Within an ML model of the study of a defect (r2SCAN, against HSE06's band edges), Co on Al's site in GaAl3P4 (P-43m) (remark: further charges may be stable) is found to have a formation energy of the defect with the Fermi level at mid-gap, under growth conditions that favour it of 1.60 eV.

CrSc2 (P63/mmc, #194) was studied in ML-DFT-r2SCAN, where its K0 equals 62 GPa.

NaRbAgBr4 (Cmcm) was studied in ML-r2SCAN+rVV10, where its estimated band gap equals 0.00 eV.

The (001) facet of Ra2Sn (Pnma, #62) was studied in ML-DFT-r2SCAN, where its surface energy equals 0.41 J/m2.

Y2Al2Sn3Ir (Fmmm, #69) was studied in ML-DFT-r2SCAN, where its K0 equals 85 GPa.

The (001) facet of LiZr2C3 (Cmcm, #63) was studied in ML-DFT-r2SCAN, where its WF equals 3.42 eV.

Cs8Sc3Nb2Tl3F30 (C2/m, #12) was studied in ML-DFT-r2SCAN (remark: without LO-TO splitting), where its maximum zone-center phonon frequency (no LO-TO splitting) equals 639 cm-1.

Within ML-r2SCAN with HSE06 band edges, a film of Ta2B on AlGaN2(0001) (remark: this method failed a lab check) is found to have an n-type SBH of 1.06 eV.